Surrogate-model predictions

compound & space group & case & theory & pairing energy ((Ta_Hf-Te_O)[+7] formed from Ta_Hf[+1] + Te_O[+6], energy cost of separating the pair) [eV] \\
\hline
monoclinic HfO2 & P21/c & Ta on Hf's site next to Te on O's site & ML-estimated HSE06 & -1.08 \\